# Predictions of a model fitted to DFT for known or invented materials

ML-r2SCAN+U shifted to the HSE06 gap run on BaCaMoF7 (P-42m) finished: refractive-index anisotropy at 589 nm = 0.0151
ML-r2SCAN run on Ba2PbSb2O8 (#166) finished: electron DOS effective mass = 1.20 m_0
ML-r2SCAN run on Rb2Ba(PdO3)2 (#166) finished: hole effective mass mh* in the (001) plane = 3.8 m_0
ML-r2SCAN shifted to the HSE06 gap run on Ca2Cu3O5 (Immm) finished: predicted offset of the absorption onset above the band gap = 0.381 eV
ML-r2SCAN run on Nb3MnB7 (#63) finished: product of resistivity and electron mean free path along the least favourable axis = 21.7 ×10⁻¹⁶ Ω m²
ML-r2SCAN run on Co4Sc4Ir (#221) finished: ρ·λ = 18.8 ×10⁻¹⁶ Ω m²
ML-r2SCAN run on La8NiSn2 (C2/m) finished: largest spin magnetic moment in an atom-centered sphere = 0.20 μ_B
ML-r2SCAN run on RbReOF6 (#14) finished: elastic constant C13 = 10 GPa
ML-r2SCAN run on Gd2IrHg (#225) finished: imaginary part of the dielectric constant due to interband transitions at 0.5 eV = 62
ML-r2SCAN run on Ti4CoNi8Pt3 (#11) finished: average interband ε₂ between 800 and 2500 nm = 42.4
ML-r2SCAN run on Ba8ZnCu2Ag2Pt3 (#12) finished: Debye temperature θD from the average phonon frequency = 149 K
ML-r2SCAN+rVV10 run on Sn3Y2Te (#139) finished: absorption cross section per unit volume of a small sphere in water from 700 to 1350 nm = 6.22 μm²/μm³